1. RbMgLaBr6 (P-31c): ML-r2SCAN shifted to the HSE06 gap + spin-orbit coupling Abbe value 34.4
2. Ba3Cd8ZnTe12 (P1): ML-HSEsol cell volume per atom 34.8 Å3/atom
3. Mg3WP4 (C2/c): ML-r2SCAN+rVV10 density of states at the Fermi level 0.138 per eV per atom
4. Ba2Tl3Pd6F27 (P-1): ML-r2SCAN shifted to the HSE06 gap refractive index at a wavelength of 589 nm 2.06
5. Ba3Zr2Al2O2 (P-3m1): ML-r2SCAN+rVV10 elastic modulus 65 GPa
6. SmZrCo5Ni5 (Cmmm): ML-r2SCAN meta-GGA elastic tensor component C66 65.9 GPa
7. Sr8Ga3Cu2IrAu6 (Pmm2): ML-r2SCAN meta-GGA imaginary part of the interband dielectric function at 0.75 eV 39.3
8. Ga3Al11 (Immm): ML-r2SCAN meta-GGA theoretical density 3.52 g cm⁻³
9. Mg2As2O7 (P2_1/c): ML-r2SCAN meta-GGA combined IR intensity of all vibrational modes 6259 km/mol
10. V4Ir5Bi (P4/mmm): ML-r2SCAN meta-GGA (remark: probably metallic, and in good metals electrons carry most of the heat) theoretical minimum κL 0.91 W m⁻¹ K⁻¹
11. Ca3Pd (P3): ML-r2SCAN+rVV10 ⟨ε2^inter⟩ (800–2500 nm) 35.5
12. ordered Cs0.5Na0.5F (P4_2/n): ML-r2SCAN meta-GGA highest longitudinal-optic (LO) polar mode frequency 387 cm-1
13. MoTc2C2 (P6_3/mmc): ML-r2SCAN meta-GGA magnetization M 0.000 Bohr magnetons per atom
14. Pb2ZrO4 (P42/mbc): ML-r2SCAN meta-GGA highest longitudinal-optic (LO) polar mode frequency 644 cm-1
15. ScTaCSn (P6_3mc): ML-r2SCAN meta-GGA (remark: probably metallic, and in good metals electrons carry most of the heat) theoretical minimum κL 0.99 W m⁻¹ K⁻¹
16. Y2TcO5 (I4/m): ML-r2SCAN shifted to the HSE06 gap η_max of an ideal 0.5 μm thick solar cell (direct transitions only) 15.5 %